Compound; Method; Remark; Estimated optical band gap (Tauc) [eV]
amorphous Ge82In11Sn7; ML-r2SCAN with HSE06's shift; "a learned potential made the glass; this method failed a lab check"; 0.27
amorphous WO3-HfO2-ZrO2 (molar ratio 77:16:7); ML-r2SCAN with HSE06's shift; "a learned potential made the glass; this method failed a lab check"; 4.10
amorphous Se57Ge22S21; ML-r2SCAN with HSE06's shift; "a learned potential made the glass; this method failed a lab check"; 1.90
amorphous Ta2O5-Na2O-GeO2 (molar ratio 86.4:7.8:5.8); ML-r2SCAN with HSE06's shift; "a learned potential made the glass; this method failed a lab check"; 4.68
amorphous SiO2-La2O3-Al2O3 (molar ratio 87:6.8:6.2); ML-r2SCAN with HSE06's shift; "a learned potential made the glass; this method failed a lab check"; 6.66
amorphous Si49Te47In4; ML-r2SCAN with HSE06's shift; "a learned potential made the glass; this method failed a lab check"; 1.04
amorphous HfO2-ZrO2-Ta2O5 (molar ratio 45:36.7:18.3); ML-r2SCAN with HSE06's shift; "a learned potential made the glass; this method failed a lab check"; 4.89
amorphous Al38Ca33B17Si12 oxide; ML-r2SCAN with HSE06's shift; "a learned potential made the glass; this method failed a lab check"; 6.06
amorphous Si71Al23Bi6 oxide; ML-r2SCAN with HSE06's shift; "a learned potential made the glass; this method failed a lab check"; 5.44
amorphous Al2O3-B2O3 (molar ratio 62:38); ML-r2SCAN with HSE06's shift; "a learned potential made the glass; this method failed a lab check"; 6.40
amorphous Sc40As26S19Se15; ML-r2SCAN with HSE06's shift; "a learned potential made the glass; this method failed a lab check"; 2.12
amorphous La55Hf31Si14 oxide; ML-r2SCAN with HSE06's shift; "a learned potential made the glass; this method failed a lab check"; 5.54
amorphous GeO2-SiO2 (molar ratio 73:27); ML-r2SCAN with HSE06's shift; "a learned potential made the glass; this method failed a lab check"; 5.25
amorphous SiO2-ZnO-Al2O3-Na2O (molar ratio 62.7:29.2:5.4:2.7); ML-r2SCAN with HSE06's shift; "a learned potential made the glass; this method failed a lab check"; 4.78
amorphous Li10Se90; ML-r2SCAN with HSE06's shift; "a learned potential made the glass; this method failed a lab check"; 1.44
amorphous Al2O3-Ga2O3 (molar ratio 50:50); ML-r2SCAN with HSE06's shift; "a learned potential made the glass; this method failed a lab check"; 4.09